Estimates for ideal, clean interfaces

With ML-predicted r2SCAN+rVV10, we obtain for TbVO4 (100) on Cu2ZnSiS4 (010) a separation work of 0.81 J/m2.
With ML-predicted r2SCAN+rVV10, we obtain for SrP (10-10) on LiAlGe (110) a separation work of 1.16 J/m2.
With ML-predicted r2SCAN+rVV10, we obtain for Ba3SnO (111) on Cd (0001) a separation work of 1.3 J/m2.
With ML-predicted r2SCAN+rVV10, we obtain for NbAu2 (10-10) on CaMg2N2 (0001) (remark: this method failed a lab check: work of separation) a separation work of 2.42 J/m2.
With ML-predicted r2SCAN+rVV10, we obtain for TaB2 (0001) on Pt2Si (112) a separation work of 4.54 J/m2.
Calculations on BaPd (010) on Ta5B6 (010) with ML-predicted r2SCAN+rVV10 yield a separation work of 1.95 J/m2.
Calculations on Im-3m V(100) on Fm-3m Co2FeGa(100) with ML-predicted r2SCAN+rVV10 yield a separation work of 4.87 J/m2.
With ML-predicted r2SCAN+rVV10, we obtain for YSb (100) on tetragonal BaTiO3 (100) (remark: this method failed a lab check: work of separation) a separation work of 1.08 J/m2.
With ML-predicted r2SCAN+rVV10, we obtain for P21/m V2O5(001) on P-3m1 SrMg2N2(0001) a separation work of 1.3 J/m2.
With ML-predicted r2SCAN+rVV10, we obtain for R-3m Ca2PI(10-14) on Fm-3m SnF3(100) a separation work of 0.65 J/m2.
With ML-predicted r2SCAN+rVV10, we obtain for Cu3Ge (001) on Ti3B4 (001) a separation work of 3.22 J/m2.
With ML-predicted r2SCAN+rVV10, we obtain for Pt2Ge3 (100) on InSe (0001) (P6_3/mmc) (remark: this method failed a lab check: work of separation) a separation work of 0.79 J/m2.
Calculations on ScSe (100) on SrTiO3 (110) with ML-predicted r2SCAN+rVV10 (remark: this method failed a lab check: work of separation) yield a separation work of 1.32 J/m2.
Calculations on ScPd3 (110) on ZrMo2 (110) with ML-predicted r2SCAN+rVV10 yield a separation work of 4.59 J/m2.
With ML-predicted r2SCAN+rVV10, we obtain for InGaN2 (110) [wurtzite (10-10)] on Ca2SnO4 (010) a separation work of 1.56 J/m2.
Calculations on I4/mmm WSi2(101) on P6/mmm VB2(10-11) with ML-predicted r2SCAN+rVV10 yield a separation work of 2.82 J/m2.
With ML-predicted r2SCAN+rVV10, we obtain for Ba4As2O (110) on Li2CN2 (100) a separation work of 0.21 J/m2.
Calculations on the Nb2C (0001)/Fe (110) interface with ML-predicted r2SCAN+rVV10 (remark: this method has passed no lab check, and failed one on pairs that react) yield an ideal work of separation (W_sep) of 5.06 J/m2.
With ML-predicted r2SCAN+rVV10, we obtain for MoP (10-10) on Pd2Si (10-10) a separation work of 2.66 J/m2.
Calculations on RuAl (110) on YMg (100) with ML-predicted r2SCAN+rVV10 yield a separation work of 3.2 J/m2.
With ML-predicted r2SCAN+rVV10, we obtain for SiO2 (101) (P4_12_12) on InF3 (01-12) a separation work of 2.43 J/m2.
With ML-predicted r2SCAN+rVV10, we obtain for Ta (110) on VP (10-10) a separation work of 4.29 J/m2.
With ML-predicted r2SCAN+rVV10, we obtain for PdAs2 (111) on Fe (111) a separation work of 3.92 J/m2.
With ML-predicted r2SCAN+rVV10, we obtain for FeRh (110) on SrIn2P2 (0001) (remark: this method failed a lab check: work of separation) a separation work of 2.14 J/m2.
With ML-predicted r2SCAN+rVV10, we obtain for TiSi2 (001) (Cmcm) on V3Sb (100) a separation work of 3.18 J/m2.
With ML-predicted r2SCAN+rVV10, we obtain for the corundum-structured Ga2O3 (0001)/Na (110) interface (remark: this method failed a lab check: a work of adhesion's change between two substrates) an ideal work of separation (W_sep) of 1.5 J/m2.
With ML-predicted r2SCAN+rVV10, we obtain for Ir (100) on Ru5Si3 (010) a separation work of 5.43 J/m2.
Calculations on Cmcm ZrGe2(001) on F-43m BN(110) with ML-predicted r2SCAN+rVV10 (remark: this method failed a lab check: work of separation) yield a separation work of 1.14 J/m2.
Calculations on CaTiO3 (001) on Cu3NbSe4 (110) with ML-predicted r2SCAN+rVV10 yield a separation work of 0.86 J/m2.
Calculations on Pd3B (001) on Sb2Te (0001) with ML-predicted r2SCAN+rVV10 yield a separation work of 1.43 J/m2.
With ML-predicted r2SCAN+rVV10, we obtain for Y2C3 (100) on V (100) a separation work of 3.11 J/m2.
With ML-predicted r2SCAN+rVV10, we obtain for Cu2SnTe3 (121) on SiS2 (100) (remark: this method failed a lab check: work of separation) a separation work of 0.17 J/m2.